Estimates for ideal, clean interfaces

With ML-r²SCAN+rVV10, we obtain for I4/mmm Pt2Si(112) on P4/mmm TiAl(001) an ideal work of separation of 4.6 J/m^2.

With ML-r²SCAN+rVV10, we obtain for a cubic MgPd(110)/cubic Ni3Si(111) junction an ideal work of separation of 3.2 J/m^2.

Calculations on a hexagonal MoC(10-10)/cubic Rb2Te(110) junction with ML-r²SCAN+rVV10 (remark: this method failed a lab check: work of separation) yield an ideal work of separation of 0.7 J/m^2.

With ML-r²SCAN+rVV10, we obtain for a monoclinic Sr2Ru3O10(100)/4H SiC(11-20) junction (remark: this method failed a lab check: work of separation) an ideal work of separation of 1.5 J/m^2.

With ML-r²SCAN+rVV10, we obtain for a hexagonal Ta2GaC(0001)/hexagonal Sr(0001) junction an ideal work of separation of 2.4 J/m^2.

Calculations on a tetragonal AuI(001)/hexagonal SrAs(10-10) junction with ML-r²SCAN+rVV10 yield an ideal work of separation of 0.6 J/m^2.

With ML-r²SCAN+rVV10, we obtain for a cubic CsF(100)/orthorhombic Rh2O3(010) junction an ideal work of separation of 0.7 J/m^2.

With ML-r²SCAN+rVV10, we obtain for P4/mmm MnIr(112) on I4/mcm Ir3Si(001) an ideal work of separation of 4.9 J/m^2.

Calculations on a cubic Ti3InN(111)/tetragonal TaO2(100) junction with ML-r²SCAN+rVV10 yield an ideal work of separation of 3.3 J/m^2.

Calculations on a cubic ZrRu(100)/hexagonal YB2(10-11) junction with ML-r²SCAN+rVV10 yield an ideal work of separation of 3.9 J/m^2.

With ML-r²SCAN+rVV10, we obtain for a cubic Co2MnSi(211)/cubic Co2FeSi(100) junction an ideal work of separation of 4.4 J/m^2.

Calculations on an orthorhombic Fe3Al2Si4(010)/orthorhombic TiSi(110) junction with ML-r²SCAN+rVV10 yield an ideal work of separation of 2.9 J/m^2.

With ML-r²SCAN+rVV10, we obtain for Fm-3m LaS(100) on Fm-3m HoTe(100) an ideal work of separation of 1.3 J/m^2.

Calculations on Fm-3m NaF(100) on I-42d AgInTe2(110) with ML-r²SCAN+rVV10 yield an ideal work of separation of 0.2 J/m^2.

With ML-r²SCAN+rVV10, we obtain for an orthorhombic TiSi(001)/hexagonal Ta4AlC3(0001) junction an ideal work of separation of 3.9 J/m^2.

With ML-r²SCAN+rVV10, we obtain for Fm-3m RbBr(110) on I-42d ZnCN2(110) an ideal work of separation of 0.4 J/m^2.

With ML-r²SCAN+rVV10, we obtain for a tetragonal Ta4N5(100)/monoclinic NbAs2(20-1) junction an ideal work of separation of 2.1 J/m^2.

With ML-r²SCAN+rVV10, we obtain for a cubic YRh2(111)/cubic RbCaF3(100) junction (remark: this method failed a lab check: work of separation) an ideal work of separation of 1.3 J/m^2.

Calculations on a hexagonal ScB2(0001)/rhombohedral MgCN2(01-12) junction with ML-r²SCAN+rVV10 (remark: this method failed a lab check: work of separation) yield an ideal work of separation of 1.1 J/m^2.

With ML-r²SCAN+rVV10, we obtain for P63/mmc Ho(0001) on P6/mmm YGa2(0001) an ideal work of separation of 2.9 J/m^2.

With ML-r²SCAN+rVV10, we obtain for Sn(100)/B-terminated CuAl2-type W2B(001) (remark: this method has passed no lab check, and failed one on pairs that react) an ideal work of separation of 1.7 J/m^2.

Calculations on P63/mmc TaS2(0001) on P63/mmc RhTe(10-10) with ML-r²SCAN+rVV10 yield an ideal work of separation of 0.4 J/m^2.

With ML-r²SCAN+rVV10, we obtain for a cubic CoAl(110)/hexagonal Ti3SiC2(0001) junction an ideal work of separation of 4.7 J/m^2.

With ML-r²SCAN+rVV10, we obtain for a hexagonal LiPd(0001)/orthorhombic HfSi(001) junction an ideal work of separation of 3.6 J/m^2.